Approximate values from a learned model for real and hypothetical materials (not calculations).

We ran ML-r²SCAN+U, with HSE06's ε∞ on MgNiGe$_{2}$O$_{6}$ [C2/c] and found that its static permittivity is 8.0.
When Li$_{3}$NpS$_{4}$ (lithium neptunium sulfide) [P2/c] is calculated with ML-HSE06, on the structure from r²SCAN+rVV10, the electronic permittivity in HSE06 is 6.85.
We ran ML-r²SCAN+U on LaTcBO$_{5}$ [Pbam] and found that its bulk modulus is 168 GPa.
When Sr$_{2}$Al$_{2}$Si (strontium aluminum silicide) [C2/m] is calculated with ML-r²SCAN, the shear modulus is 30.9 GPa.
We ran ML-r²SCAN on the (211) surface of FePt5Cu2 [I4/mmm] and found that its work function is 5.00 eV.
We ran ML-r²SCAN+rVV10 on an YSe(100) [Fm$\bar{3}$m]/GeO$_{2}$(110) [P4$_{2}$/mnm] stack (remark: this method failed a lab check) and found that its work of separation is 1.97 J/m².
When amorphous Te40Sb21Se39 is calculated with ML-r²SCAN+D3 (remark: a learned potential made the glass), the estimated gap without tail states is 0.98 eV.
We ran ML-HSEsol on Ag$_{16}$Al$_{15}$SbSe$_{16}$S$_{16}$ [C2] and found that its energy of formation is -0.77 eV per atom.
We ran ML-r²SCANh on ScAuSe (scandium gold selenide) [F$\bar{4}$3m] and found that its energy of formation is -1.07 eV per atom.
We ran ML-G0W0 with spin-orbit coupling on Ca$_{6}$Sn$_{2}$O (calcium tin oxide) [Fm$\bar{3}$m] and found that its estimated band gap is 0.74 eV.
We ran ML-r²SCAN+rVV10 on Al$_{4}$Ga$_{8}$As$_{9}$P$_{3}$ [Pmm2] (remark: without LO-TO splitting) and found that its top optical phonon is 421 cm⁻¹.
We ran ML-r²SCAN+rVV10 on In$_{2}$Sn$_{2}$O$_{5}$ (indium tin oxide) [C2/m] (at a temperature of 300 K) and found that its isotopically pure lattice thermal conductivity is 4.7 W/(m K).
When C$_{19}$H$_{17}$RhO$_{3}$ [P$\bar{1}$] is calculated with ML-r²SCAN+rVV10, the mean electron mass is 7.4 electron masses.
We ran ML-r²SCAN on Sc4PS3 [Cmmm] and found that its resistivity at 300 K is 23.7 μΩ cm.
When Rb14HfZr7O23 [P21] is calculated with ML-r²SCAN, the mean linear thermal expansion at 300 K is 13.0 ppm/K.
When amorphous Ge21In32Se43S4 is calculated with ML-r²SCAN+rVV10 (remark: a learned potential made the glass), the density is 5.45 g/cm³.